Estimates from a network trained on simulations for known or invented materials.

At the ML-r2SCAN on a learned potential's paths level, migration of the magnesium interstitial in cubic Au1 Mg1 (space group Pm-3m) (path: the easiest) shows an E_m of 0.17 eV.
According to ML-r2SCAN on a learned potential's paths, migration of the phosphorus vacancy in monoclinic P2 Sn1 (space group C2/c) (path: the easiest) has an E_m of 0.57 eV.
According to ML-r2SCAN+rVV10 on a learned potential's paths, migration of the aluminum vacancy in cubic Al3 Lu1 Sb4 (space group P-43m) (ion charge: 3, path: the easiest) has an E_m of 1.20 eV.
According to ML-r2SCAN on a learned potential's paths, migration of the nickel vacancy in rhombohedral Ga1 Ni3 Y2 (space group R-3m) (path: the easiest) has an E_m of 1.08 eV.